Compound & Theory & Remark & Interfacial work of separation [J m⁻²] \\
\hline
Bi(0001) on ZrO2(110) (polar orthorhombic hafnia structure) & ML-r²SCAN+rVV10 & this method failed a lab check & 0.52 \\
Bi (0001)/MoN-terminated MoN (11−20) interface & ML-r²SCAN+rVV10 & this method failed a lab check & 1.26 \\
Zr (0001)/Bi2O3 (010) interface & ML-r²SCAN+rVV10 & this method failed a lab check & 3.96 \\
La (001)/LiF (110) interface & ML-r²SCAN+rVV10 & this method failed a lab check & 0.61 \\
Ba (110)/W2C (101) interface & ML-r²SCAN+rVV10 & this method failed a lab check & 2.22 \\
Os(0001) on BaF2(110) (fluorite structure) & ML-r²SCAN+rVV10 & this method failed a lab check & 0.46 \\
K (110)/ScB2 (10−11) interface & ML-r²SCAN+rVV10 & this method failed a lab check & 0.82 \\
Ni (001)/C-terminated MoC (0001) interface & ML-r²SCAN+rVV10 & this method failed a lab check & 6.29 \\
Al3Sc (111)/C-terminated W2C (110) interface & ML-r²SCAN+rVV10 & this method failed a lab check & 2.84 \\
Hf (0001)/NaTaO3 (010) interface & ML-r²SCAN+rVV10 & this method failed a lab check & 1.32 \\
Hf (0001)/Al-terminated AlB2 (0001) interface & ML-r²SCAN+rVV10 & this method failed a lab check & 4.28 \\
Nb (110)/K-terminated KMgF3 (001) interface & ML-r²SCAN+rVV10 & this method failed a lab check & 0.32 \\